ML estimates for materials that may not exist (not calculations):

CdSb2 [P43212], Sb vacancy, in the growth that favours it most by ML-r2SCAN+rVV10 with HSE06 band edges (remark: further charges may be stable) => formation energy with Fermi level in mid gap 1.7 eV
NaLi5MgTe4 [Pmmn], Mg-on-Te antisite, under the most favorable growth conditions for the defect by ML-r2SCAN+rVV10 with HSE06 band edges (remark: further charges may be stable) => formation energy with Fermi level in mid gap 2.4 eV
GaAlO3 [C2/m], Mo on Ga's site, in the growth that favours it most by ML-r2SCAN with HSE06 band edges (remark: further charges may be stable) => formation energy with Fermi level in mid gap 0.7 eV
Mg6Bi3Sb [R-3], vacant Bi site, under the most favorable growth conditions for the defect by ML-r2SCAN with HSE06 band edges (remark: further charges may be stable) => formation energy with Fermi level in mid gap 1.7 eV
CsNpTaO6 [Imma], vacant O site, under the most favorable growth conditions for the defect by ML-r2SCAN with HSE06 band edges (remark: further charges may be stable) => formation energy with Fermi level in mid gap 0.0 eV
MgZnTe2 [P-4m2], V on Mg's site, in the growth that favours it most by ML-r2SCAN+rVV10 with HSE06 band edges (remark: further charges may be stable) => formation energy with Fermi level in mid gap 1.1 eV
ZnGa2Te4 [I-4], interstitial Al atom, under the most favorable growth conditions for the defect by ML-r2SCAN+rVV10 with HSE06 band edges (remark: further charges may be stable) => formation energy with Fermi level in mid gap 2.1 eV
SrMg2Ga2N4 [C2/m], N self-interstitial, under the most favorable growth conditions for the defect by ML-r2SCAN with HSE06 band edges (remark: further charges may be stable) => formation energy with Fermi level in mid gap 3.1 eV
Tb3CuSiSe7 [P6_3], substitutional F on the Se site, under the most favorable growth conditions for the defect by ML-r2SCAN with HSE06 band edges (remark: further charges may be stable) => formation energy with Fermi level in mid gap 1.4 eV
Ga2AlN3 [Imm2], substitutional Si on the Ga site, under the most favorable growth conditions for the defect by ML-r2SCAN with HSE06 band edges (remark: further charges may be stable) => formation energy with Fermi level in mid gap -0.5 eV
SrTa4O11 [P6_322], interstitial Mn atom by an ML model of the study of a defect (r2SCAN, against HSE06's band edges, with one trapped carrier's self-interaction removed) (remark: further charges may be stable) => defect's formation energy in mid-gap, under the growth that favours it -0.7 eV
defect spinel Zn2Ti3O8, substitutional Pb on the Ti site by an ML model of the study of a defect (r2SCAN, against HSE06's band edges) (remark: further charges may be stable) => defect's formation energy in mid-gap, under the growth that favours it 1.5 eV
YCu2ScTe2Se2 [R3m], interstitial H by an ML model of the study of a defect (r2SCAN, against HSE06's band edges) (remark: further charges may be stable) => defect's formation energy in mid-gap, under the growth that favours it 1.3 eV
AcLaMg3Cd6N8 [I4/mmm], substitutional C on the N site, under the most favorable growth conditions for the defect by ML-r2SCAN with HSE06 band edges (remark: further charges may be stable) => formation energy with Fermi level in mid gap 3.6 eV
CsNaTe [P4/nmm], interstitial H atom, under the most favorable growth conditions for the defect by ML-r2SCAN+rVV10 with HSE06 band edges (remark: further charges may be stable) => formation energy with Fermi level in mid gap 2.0 eV
Cu2HgGeS4 [I-42m], P on S's site, in the growth that favours it most by ML-r2SCAN with HSE06 band edges (remark: further charges may be stable) => formation energy with Fermi level in mid gap 1.1 eV